Estimates, from a fitted model

Columns: ML-estimated highest phonon frequency ω_max [THz]; ML-estimated thermal conductivity λ [W/m·K]; ML-estimated formation enthalpy [eV/at.]; ML-estimated Young's modulus [GPa]
B<sub>2</sub>ZnSe<sub>4</sub> (Fd-3m, #227) | 19, 6.0, -0.44, 104
In2FeO4 (Fd-3m) | 19, 7.5, -1.78, 142
LaMn7C12 | 38, 7.7, 0.02, 203
PF<sub>3</sub> | 27, 1.7, -2.43, 9.2
NbH | 38, 48, -0.23, 182
Bi<sub>2</sub>CuS<sub>4</sub> (Fd-3m, #227) | 9.0, 0.71, -0.35, 49.7
KFe(SeO<sub>4</sub>)<sub>2</sub> | 28, 2.8, -1.21, 53
Hf3As2H24S8Ni12 (P2/c) | 50, 3.6, -0.33, 90
Ni<sub>3</sub>Mg(TeO<sub>3</sub>)<sub>4</sub> (I4<sub>1</sub>/a, #88) | 23, 2.0, -1.39, 97
CsAs(PSi<sub>3</sub>)<sub>2</sub> | 17, 4.5, -0.25, 89
GdAg<sub>5</sub>Fe<sub>2</sub>N<sub>12</sub>O<sub>24</sub> | 42, 1.2, -0.54, 35.7
InP0.94Al0.06 | 11, 17, -0.36, 85
VCrWO7 (P-1) | 30, 3.0, -2.28, 100
Ba<sub>2</sub>ZnBr<sub>6</sub> | 5.7, 0.53, -2.13, 29.9
AgORu | 15, 12, -0.33, 126
Ba<sub>2</sub>Si<sub>4</sub>Pd<sub>3</sub>Se<sub>13</sub> | 15, 1.0, -0.87, 38.1
MgGeSb2 | 8.3, 6.5, -0.16, 52
La2(TeO4)3 | 25, 2.7, -2.01, 121
Cd<sub>0.97</sub>Sn<sub>0.03</sub> | 3.6, 60, -0.01, 56
SiNb<sub>2</sub>F<sub>6</sub> | 20, 3.2, -2.83, 88
Rb2CuBr4 | 7.1, 0.9, -1.41, 15.2
RbN | 42, 1.7, -0.13, 21.6
Na<sub>6</sub>CoO<sub>4</sub> | 17, 2.9, -1.49, 62
NiIn<sub>2</sub>Se<sub>4</sub> | 8.0, 2.4, -0.56, 44.6
SbIO (Pnma, #62) | 16, 1.5, -0.93, 35.3
Na<sub>2</sub>CSeO<sub>2</sub> | 48, 1.5, -1.49, 31.2
AlInO<sub>3</sub> | 22, 14, -2.68, 268
CsTmGeO<sub>4</sub> | 25, 2.0, -2.79, 90
Pt<sub>0.18</sub>Ru<sub>0.82</sub> | 7.4, 68, 0.00, 419
Ni3SO6 | 32, 5.4, -1.41, 146
In<sub>0.9</sub>Ga<sub>0.1</sub>P (F-43m, #216) | 10, 17, -0.36, 88
Ag<sub>4</sub>HgP<sub>2</sub> | 8.6, 12, -0.01, 55